Estimated by a model fitted to DFT

ML-r2SCAN+rVV10 gives ErMg(111) (Pm3̄m) on IrO₂(110) (P4₂/mnm) an ideal work of separation (W_sep) of 5.3 J/m^2.
ML-r2SCAN+rVV10 gives FeRh(100) (Pm3̄m) on TaO₂(110) (P4₂/mnm) an ideal work of separation (W_sep) of 2.6 J/m^2.
ML-r2SCAN+rVV10 gives BaO₂(110) (I4/mmm) on LaOBr(001) (P4/nmm) an ideal work of separation (W_sep) of 0.3 J/m^2.
ML-r2SCAN+rVV10 gives SrMoO₄(112) (I4₁/a) on TlErS₂(0001) (R3̄m) an ideal work of separation (W_sep) of 0.3 J/m^2.